{"compound": "trigonal YMgInCl6", "space_group": "P-31c", "method": "ML-r²SCAN+rVV10", "effective mass of electrons [m₀]": 1.77}